Task: estimate the ML-hybrid DFT (HSE06) result for triclinic InTeSe2 [P1, no. 1].
Answer: high-frequency dielectric constant 9

Task: estimate the ML-r2SCAN with HSE06 band edges result for the Hf5Ge3/AlP(001) metal-semiconductor junction (remark: this method failed a lab check).
Answer: n-type barrier height 0.5 eV

Q: What does ML-DFT (r2SCAN) give for crystalline Ir3Cd on top of a-Al2O3, with 2 O/nm² at the interface (remark: a learned potential made the glass; this method failed a lab check)?
A: The effective work function (EWF) is 5.3 eV.

Q: What does ML-HSE06 + spin-orbit coupling give for an In0.4375Al0.4375Ga0.125As/In0.25Ga0.75As heterostructure on a (001) InP substrate (remark: this method failed a lab check)?
A: The valence band offset of In0.4375Al0.4375Ga0.125As with respect to In0.25Ga0.75As is -0.3 eV.

Task: estimate the ML-DFT (r2SCAN) result for monoclinic Cu3InTiS4 [P2_1/m, no. 11] (T/K = 300).
Answer: monoisotopic lattice thermal conductivity 0.5 W/mK

Task: estimate the ML-r2SCAN+rVV10 with HSE06 band edges result for a P-on-Sb substitution (P_Sb) in monoclinic Sr2MgBiSb [C2/m, no. 12] (remark: further charges may be stable).
Answer: acceptor level (0/-) above Ev 1.4 eV

Q: What does ML-r2SCAN+rVV10 give for a neutral missing Ag atom (v_Ag) in orthorhombic Ag2SnTe2O [Cmc2_1, no. 36] (Ag-rich limit)?
A: The ΔEf is 0.3 eV.

Q: What does ML-DFT (r2SCAN) give for the (211) surface of FeIrP [F-43m]?
A: The specific surface energy is 1.3 J/m².

Task: estimate the ML-HSE06 + spin-orbit coupling result for a ZnS0.25Te0.75/In0.3125Al0.6875As0.75Sb0.25 heterostructure on a (110) GaAs substrate (remark: this method failed a lab check).
Answer: conduction band offset of In0.3125Al0.6875As0.75Sb0.25 with respect to ZnS0.25Te0.75 -0.3 eV

Task: estimate the ML-DFT (r2SCAN) result for triclinic Cs9Sn3Hg6Bi3As2P4 [P-1, no. 2].
Answer: mh* 1.7 m_e

Task: estimate the ML-r2SCAN+rVV10 result for the (001) surface of CaGe2B2O8 [P-1].
Answer: ionization energy 7.2 eV

Q: What does ML-r2SCAN+rVV10 give for P63/mmc NbSe2(0001) on P42/mnm ZnSb2O6(100), fit 3 (remark: this method failed a lab check)?
A: The ideal work of separation is 0.3 J/m².

Task: estimate the ML-r2SCAN+rVV10 result for orthorhombic NH4CdCl3 [Pnma, no. 62].
Answer: electron effective mass m* 0.4 m_e

Q: What does ML-DFT (r2SCAN) give for a neutral missing S atom (v_S) in rhombohedral Zn3InGaS6 [R3m, no. 160] (S-rich limit)?
A: The ΔEf is 2.3 eV.

Q: What does ML-r2SCAN with HSE06 band edges give for the Co/Ge(001) metal-semiconductor junction (remark: this method failed a lab check)?
A: The n-type barrier height is 0.6 eV.

Q: What does ML-DFT (r2SCAN) give for amorphous Si78Sc18Ti4 oxynitride with 33% N (remark: a learned potential made the glass)?
A: The formation energy E_f is -2.4 eV per atom.